Estimated by a model fitted to DFT

Within surrogate r2SCAN+rVV10, hexagonal Ti2AlN(10-10) on top of trigonal BaZnO2(10-10) (remark: this method failed a lab check: work of separation) is found to have a work of separation of 2.08 J/m².

Within surrogate r2SCAN+rVV10, monoclinic Pt3Si(10-1) on top of orthorhombic YSi(001) is found to have a work of separation of 3.32 J/m².

Fd-3m LaRu2(100) on Pm-3m LaSn3(100) was studied in surrogate r2SCAN+rVV10, where its work of separation equals 2.54 J/m².

cubic LaRu2(111) on top of cubic Al(110) was studied in surrogate r2SCAN+rVV10, where its work of separation equals 3.1 J/m².

P63/mmc Tl(10-11) on Im-3m Nb(110) was studied in surrogate r2SCAN+rVV10, where its work of separation equals 2.03 J/m².

Within surrogate r2SCAN+rVV10, R-3 ZnPdF6(0001) on P63/mmc GaSe(0001) is found to have a work of separation of 0.42 J/m².

Within surrogate r2SCAN+rVV10, R-3m RbTmO2(10-14) on Pm-3m CsBr(110) is found to have a work of separation of 0.36 J/m².

Within surrogate r2SCAN+rVV10, cubic ZnS(111)A on top of tetragonal Bi2O2Se(101) is found to have a work of separation of 0.63 J/m².